Approximate values from a learned model for real and hypothetical materials (not first-principles results)

- Mn₂SnCl₆ [P3̄1m, no. 162]: ML-r2SCAN+U mean electron mass 1.56 electron masses
- Ag₂CdSiSe₃S [Cm, no. 8]: ML-r2SCAN+rVV10 mean electron mass 0.161 electron masses